Estimates, from a fitted model

# ML-estimated Debye θ [K]; ML-estimated highest phonon frequency [cm⁻¹]; ML-estimated shear modulus [gigapascals]; ML-estimated bulk modulus B [GPa]
nickel copper oxide NiCu₂O₂ 290 620 31.2 124
CaSiNi 350 340 36.8 68
manganese molybdenum nitride Mn₆Mo₆N 420 490 100 225
Ba₂Co₃As₂O₂ 280 440 43.5 76
CoAs₂.₄₃P₀.₅₇ 440 390 97 134
potassium cadmium arsenide KCdAs 220 180 19.1 31.3
Ga₀.₉₂Al₀.₀₈SiTe₃ [R-3, rhombohedral] 180 520 15.3 31.9
Sr-Fe-Sn compound SrFe₄Sn₃ 280 260 41.6 72